Estimates, from a fitted model

Columns: ML-estimated refractive index; ML-estimated E_g [electron volts]
CCsOS = 1.7 3.66
Li$_{2}$N$_{2}$O$_{4}$ = 1.5 3.13
Co$_{2}$Cs$_{2}$O$_{12}$S$_{3}$ = 1.6 3.92
BrO$_{4}$Tl = 1.8 4.06
BrCu$_{3}$KMo$_{2}$O$_{9}$ = 2.0 2.13
AlCuF$_{3}$H$_{2}$O$_{2}$ = 1.5 3.82
Cl$_{6}$GaK$_{2}$Na = 1.6 5.11
H$_{4}$Li$_{2}$O$_{10}$Se$_{2}$Zn [P-1, no. 2] = 1.6 4.95
ScGaO3 = 2.0 4.93
ClDyO$_{3}$Zr = 2.0 4.95
Al$_{2}$BeSe$_{4}$ = 2.4 3.76
In$_{0.02}$Ga$_{0.98}$CuSe$_{2}$ = 2.9 1.64
Al$_{1.6}$Co$_{0.4}$O$_{3}$ = 1.9 3.87
RbSmTe$_{2}$ = 2.6 2.21
RbReS$_{4}$ = 2.4 1.88
Ba$_{2}$Cl$_{2}$CuH$_{4}$O$_{4}$ = 1.7 2.93
Cd$_{0.81}$Co$_{0.19}$Te = 2.9 1.35
Ba$_{2}$Nb$_{0.4}$Ta$_{1.6}$O$_{7}$ = 2.1 3.91
Ca$_{0.0322}$Mg$_{0.0028}$Zr$_{0.035}$Al$_{0.93}$N = 2.2 5.45
Ba$_{2}$FN [Fd-3m, no. 227] = 2.2 1.98
CaLaMgO$_{6}$V = 2.1 3.02
B$_{2}$Br$_{2}$H$_{6}$Zn [Imma, no. 74] = 1.7 5.38
Ca$_{3}$Gd$_{2}$O$_{12}$Sn$_{3}$ = 2.0 4.57
Sr3N2 = 2.6 0.99